Task: estimate the ML model of a dielectric-dependent hybrid with spin–orbit coupling result for a β-(Al$_{0.125}$Ga$_{0.875}$)$_2$O$_3$/β-Ga$_2$O$_3$ heterostructure grown on β-In$_{0.25}$Ga$_{1.75}$O$_3$(010) (remark: this method failed a lab check).
Answer: conduction band offset E$_c$(second layer) − E$_c$(first layer) -0.22 eV

Task: estimate the ML model of a dielectric-dependent hybrid with spin–orbit coupling result for a SrZr$_{0.25}$Sn$_{0.75}$O$_3$/AgTaO$_3$ heterostructure grown on NdScO$_3$(001) (remark: this method failed a lab check).
Answer: conduction band offset E$_c$(second layer) − E$_c$(first layer) -1.08 eV

Task: estimate the ML model of a dielectric-dependent hybrid with spin–orbit coupling result for SrSnO3/BiScO3 on CaHf0.25Ti0.75O3(001) (remark: this method failed a lab check).
Answer: conduction band offset E$_c$(second layer) − E$_c$(first layer) 0.48 eV

Task: estimate the ML model of a dielectric-dependent hybrid with spin–orbit coupling result for Ca0.5Pb0.5SnO3/BiScO3 on PbHfO3(001) (remark: this method failed a lab check).
Answer: conduction band offset E$_c$(second layer) − E$_c$(first layer) 0.33 eV

Q: What does an ML model of a dielectric-dependent hybrid with spin–orbit coupling give for a CaHf$_{0.25}$Ti$_{0.75}$O$_3$/Ca$_{0.5}$Pb$_{0.5}$Hf$_{0.25}$Ge$_{0.75}$O$_3$ heterostructure grown on Ba$_{0.5}$Pb$_{0.5}$SnO$_3$(001) (remark: this method failed a lab check)?
A: The conduction band offset E$_c$(second layer) − E$_c$(first layer) is 0.33 eV.

Task: estimate the ML model of a dielectric-dependent hybrid with spin–orbit coupling result for a SrSnO$_3$/K$_{0.5}$Na$_{0.5}$NbO$_3$ heterostructure grown on LaScO$_3$(001) (remark: this method failed a lab check).
Answer: conduction band offset E$_c$(second layer) − E$_c$(first layer) -0.66 eV

Task: estimate the ML model of a dielectric-dependent hybrid with spin–orbit coupling result for an AgNbO$_3$/KTaO$_3$ heterostructure grown on SrTiO$_3$(001) (remark: this method failed a lab check).
Answer: conduction band offset E$_c$(second layer) − E$_c$(first layer) 0.61 eV

Q: What does an ML model of a dielectric-dependent hybrid with spin–orbit coupling give for a La$_{0.5}$Bi$_{0.5}$ScO$_3$/SrHf$_{0.5}$Sn$_{0.5}$O$_3$ heterostructure grown on KNbO$_3$(001) (remark: this method failed a lab check)?
A: The conduction band offset E$_c$(second layer) − E$_c$(first layer) is 1.58 eV.